Task: estimate the ML-HSE result for Zn4Cu2Ca9O14 (C2/m).
Answer: estimated bandgap 3.54 eV

Task: estimate the ML-HSE result for Nd2Ba2Se5 (Pnma) (remark: 4f levels left out).
Answer: estimated bandgap 2.02 eV

Q: What does ML-HSE give for CuN (P63/mmc)?
A: The estimated bandgap is 0.00 eV.

Q: What does ML-DD-r²SCANH with spin-orbit coupling give for Au4CuI5 (C2/m)?
A: The estimated bandgap is 2.21 eV.

Task: estimate the ML-HSE result for CuV3DyTeO11 (C2/m) (remark: 4f levels left out).
Answer: estimated bandgap 2.06 eV

Q: What does ML-HSE give for Mg4GeSi (Cm)?
A: The estimated bandgap is 0.21 eV.

Task: estimate the ML-HSE result for LaZr5O12 (P1).
Answer: estimated bandgap 2.30 eV

Q: What does ML-DD-r²SCANH with spin-orbit coupling give for Zn2Mg5O7 (Pmmn)?
A: The estimated bandgap is 6.15 eV.

Q: What does ML-HSE give for Au5Ag3 (Pm-3m)?
A: The estimated bandgap is 0.00 eV.

Task: estimate the ML-HSEsol result for Cs20SbAs3S16F8 (P1).
Answer: estimated bandgap 2.80 eV

Task: estimate the ML-HSE result for Y2Li3K3As4 (R-3m).
Answer: estimated bandgap 1.19 eV

Q: What does ML-HSE give for Bi8SrBa3Se16 (Fmm2)?
A: The estimated bandgap is 1.18 eV.